- Cu2HfTe2Se (C2/m), substitutional N on the Se site (N_{Se}): ML-r²SCAN with HSE06 band edges (remark: further charges may be stable) (0/−1) CTL below the CBM 0.89 eV
- K6Na3GaSb4 (P63/mmc), substitutional P on the Sb site (P_{Sb}): ML-r²SCAN+rVV10 with HSE06 band edges (remark: further charges may be stable) (0/−1) CTL below the CBM 0.01 eV
- BiScTe3 (R3m), substitutional N on the Te site (N_{Te}): ML-hybrid DFT (HSE06) (remark: further charges may be stable) (0/−1) CTL below the CBM 1.24 eV
- AlPO4 (P3121), substitutional Pt on the O site (Pt_{O}): ML-hybrid DFT (HSE06) (remark: further charges may be stable) (0/−1) CTL below the CBM 2.47 eV
- Y3AgSiS7 (P63), vacant Ag site (Va_{Ag}): ML-DD-RSH-CAM (remark: further charges may be stable) (0/−1) CTL below the CBM 2.37 eV
- CsOH (Pnma), substitutional Sr on the Cs site (Sr_{Cs}): ML-hybrid DFT (HSE06) (remark: further charges may be stable) (0/−1) CTL below the CBM 0.15 eV
- Ru2Ge3 (Pbcn), substitutional B on the Ge site (B_{Ge}): ML-hybrid DFT (HSE06) (remark: further charges may be stable) (0/−1) CTL below the CBM 0.88 eV
- ordered W0.5Mo0.5Se2 (Cmm2), substitutional O on the Se site (O_{Se}): ML-r²SCAN+rVV10 with HSE06 band edges (remark: further charges may be stable) (0/−1) CTL below the CBM 0.10 eV